ML estimates for materials that may not exist.

[ML-DFT (r2SCAN)] BaMg2P2O8 [I41/acd]: vibrational free energy (298 K) = 65 meV/atom
[ML-DFT (r2SCAN)] sodium lead fluoride (NaPbF3) [Pm-3m]: vibrational free energy (298 K) = -24 meV/atom
[ML-DFT (r2SCAN)] MgCrIrO6 [P42nm]: vibrational free energy (298 K) = 57 meV/atom
[ML-DFT (r2SCAN)] intermetallic TiMg [Cmmm]: vibrational free energy (298 K) = -2 meV/atom